| formula | symmetry | system | theory | remark | result |
|---|---|---|---|---|---|
| MgTi$_4$N$_6$ | No. 12 | - | ML-HSE06 | - | predicted electronic band gap 1.22 eV |
| SrF$_2$(110)–Ga(010) interface | - | - | ML-r²SCAN+rVV10 with HSE06 band edges | - | n-type Schottky barrier height 3.83 eV |
| Fd$\bar{3}$m ZnAl$_2$S$_4$(100)/P2$_1$/c La$_2$SiO$_5$(100) | - | - | ML-r²SCAN+rVV10 with HSE06 band edges | - | valence band offset ΔE$_v$ (positive if lower in La$_2$SiO$_5$) 0.51 eV |
| Cd$_2$TaN$_3$ | No. 36 | point defect V$_{Ta}$ | ML-r²SCAN with HSE06 band edges | further charges may be stable | (0/-) acceptor level above the valence band 2.14 eV |
| Sr$_2$TaVO$_6$ | No. 14 | - | ML-r²SCAN+U | - | modulus of rigidity (G) 92 GPa |
| HfN(110)–Pt(111) interface | - | - | ML-r²SCAN+rVV10 | this method failed a lab check | interfacial work of separation 4.60 J m⁻² |
| Mg$_6$ScAl(FeO$_3$)$_6$ | No. 148 | point defect V$_{O}$, defect formation energy minimized over growth conditions | ML-r²SCAN with HSE06 band edges | further charges may be stable | defect formation energy at mid-gap 1.48 eV |
| Al-terminated Ti$_2$AlC(0001)–Ni(111) interface | - | - | ML-r²SCAN+rVV10 | this method failed a lab check | interfacial work of separation 4.23 J m⁻² |
| GeO$_2$ (germanium dioxide) | No. 136 | vacancy-mediated O self-diffusion, ion charge: -2, path: the easiest | ML-r²SCAN on a learned potential's paths | - | diffusion barrier 1.76 eV |
| TiSn3O8 | I41/amd | - | ML-PBEsol | - | bulk modulus B 203 GPa |
| Mg (magnesium) | No. 194 | (0001) surface | ML-RPBE | - | energy of hydrogen adsorption with the revised Perdew–Burke–Ernzerhof (RPBE) functional 0.03 eV |
| Hf$_3$Pb deposited on a-HfSiO$_4$ | - | - | ML-r²SCAN | a learned potential made the glass; this method failed a lab check | EWF 4.02 eV |